Compound  Space group  Functional  Result
A15 Cr3Si(100)/cubic Co2MnSi(110) interface  -  ML-r2SCAN+rVV10  shortest distance across 2.25 Å
orthorhombic CsK2PbI5  Immm, #71  ML-r2SCAN shifted to the HSE06 gap with spin–orbit coupling  estimated onset above band gap 0.008 eV
tetragonal YPdPtGa2  P4/nmm, #129  ML-DFT-r2SCAN  volume 18.3 Å³ per atom
monoclinic Pd4AsTe5  C2/m, #12  ML-r2SCAN+rVV10  resistivity times mean free path along worst axis 25.5 ×10⁻¹⁶ Ω m²
Y2Ni  Pnma  ML-DFT-r2SCAN  interband ε2 (3 eV) 12.3
Sr3P4O13  P1  ML-DFT-r2SCAN  universal anisotropy index 0.81
hexagonal Ba4Al5  P63/mmc, #194  ML-DFT-r2SCAN  interband ε2 (3 eV) 12.8
CoRhCuIn  F-43m  ML-DFT-r2SCAN  cohesive energy with spin-orbit coupling 4.07 eV/atom
BeS  P63mc  ML-r2SCAN shifted to the HSE06 gap  efficiency of an ideal solar cell 0.5 μm thick by direct absorption 0.0 %
rhombohedral BaPdZn2Ga4  R-3m, #166  ML-DFT-r2SCAN  highest plasma frequency 6.15 eV
rhombohedral Th3N4(0001)/tetragonal RbN3(101) interface, lattice match 2  -  ML-r2SCAN+rVV10  interface dipole 1.09 eV
monoclinic Sr5Cu2Sc5  C2/m, #12  ML-DFT-r2SCAN  permittivity at 633 nm (ε2) 10.7
orthorhombic Ta24W7Co  Fmmm, #69  ML-DFT-r2SCAN  longitudinal sound speed 4.36 km/s
Mg2Zn3Au  Cmmm  ML-DFT-r2SCAN  width of hyperbolic range 0.000 eV
orthorhombic NdPdSi2  Cmcm, #63  ML-DFT-r2SCAN  interband ε2 (0.5 eV) 42.0
Sr3Mo2O9  P63/mmc  ML-DFT-r2SCAN  distance to the next valence band 0.005 eV
ZrIr4PdGa2  R3c  ML-DFT-r2SCAN  colour CIELAB (L*) 78.1
tetragonal LaCuAl6  P4/mmm, #123  ML-DFT-r2SCAN  permittivity at 633 nm (ε1) 1.6
cubic PdRh2Zn  Fm-3m, #225  ML-DFT-r2SCAN  unscreened plasma energy of free electrons 5.37 eV
cubic Cs2LiLaAt6  Fm-3m, #225  ML-r2SCAN+rVV10 shifted to the HSE06 gap  onset of direct absorption at 1 per μm 3.75 eV
Pd5Zn4Al  P4/mmm  ML-DFT-r2SCAN  reflectance (633 nm) 68.6 %
monoclinic Ag2SO3 (silver(I) sulfite)  P21/c, #14  ML-DFT-r2SCAN  electron polaron mass 4.9 m_e
monoclinic La3MnIn  C2/m, #12  ML-DFT-r2SCAN  reflectance (633 nm) 60.3 %
K8Ba2Ti6OsO21  C2/m  ML-r2SCAN shifted to the HSE06 gap  onset of direct absorption at 10 per μm 3.71 eV